To the reader: each result here is what a machine-learned model estimates the named functional would give, not a calculation or measurement. Some random noise has been added.

According to surrogate HSE06, the neutral-pair binding energy for substitutional Se on the Ge site next to Na on the Si sublattice in SiGe, ordered as zinc blende (the real alloy is random) equals 2.9 eV.
The surrogate HSE06 pairing energy (isolated neutral defects minus neutral pair, positive if bound) for the 1NN complex of O at an interstitial site with one B atom in an interstitial position in SiGe is 1.6 eV.
The surrogate r2SCAN+rVV10 data give the relaxed film-substrate work of separation for Rh(001) on ZnGa2O4(001) (spinel structure) with Cl at 8.7 atoms per nm² between them (remark: this method failed a lab check: a work of adhesion's change between two substrates) as about 0.7 J/m2.
The surrogate HSE06 neutral-pair binding energy (positive when the pair is more stable than its separate neutral parts) for one Fe atom in an interstitial position paired with a single Hf atom replacing Si at nearest-neighbour distance in orthorhombic Si2N2O is about 0.7 eV.
Here the segregation energy (negative when the best interface site is more stable than a site inside the semiconductor) for the ErPt3/SiGe(001) interface with substitutional As on the Si site (remark: an idealized interface) is given by surrogate r2SCAN as -0.95 eV.
For a system consisting of one Mn atom in an interstitial position sitting between the Rh2Ge film and the SiGe(001) surface (remark: an idealized interface), the surrogate r2SCAN segregation energy is -2.0 eV.
Turning to a single Be atom replacing Al directly beside interstitial Ta in LaAlO3, the surrogate HSE06 binding energy (separated minus paired, all defects neutral) amounts to 6.2 eV.
If surrogate r2SCAN is used for an overlayer of Cu(001) on Sr-ended SrMoO3(001) (cubic perovskite structure) with 2.5e14 C atoms per square centimetre at the buried interface (remark: not checked against measurements), the resulting work of separation (relaxed, with the impurity staying on whichever surface gives the lower energy) is 0.9 J/m2.
For the nearest-neighbour configuration of one Cr atom in an interstitial position and an extra O atom between lattice sites in zinc-blende CdTe, we find the surrogate HSE06 neutral-pair binding energy (positive when the pair is more stable than its separate neutral parts) to be about 3.93 eV.
The surrogate HSE06 data give the defect-pair binding energy for one Zn atom in an interstitial position immediately neighbouring the Cl_P substitutional defect in zinc-blende GaP (remark: all defects neutral) as 0.59 eV.
The work of separation obtained with surrogate r2SCAN+rVV10 for an interface holding S at a coverage of 1/4 ML between Cd(0001) and FeSi-type CoSi(110) (remark: this method has passed no lab check, and failed one on pairs that react) is 0.9 J/m².
The surrogate HSE06 result for the neutral binding energy (referenced to the two isolated neutral defects, positive if pairing is favoured) of the first-neighbour pair formed by the S interstitial and a substitutional Ca atom in Ge is 2.2 eV.
As for an extra Nb atom between lattice sites held at the TeV complex in germanium (remark: all defects neutral), the binding energy of the added interstitial with surrogate HSE06 comes out at 2.2 eV.
The surrogate r2SCAN+rVV10 data give the interfacial work of separation (both surfaces relaxed, impurity retained by the one that binds it more strongly) for an overlayer of CuAu(101) on TiSi2(010) (C49 structure) with F at 3.2 atoms per nm² at the buried interface (remark: this method has passed no lab check, and failed one on pairs that react) as about 1.47 J/m².
For a system consisting of one S atom in place of a host O atom and Te at a site normally held by O side by side in hexagonal La2O3, the surrogate HSE06 binding energy (drop in energy from two distant neutral defects to one neutral pair) is -1.4 eV.
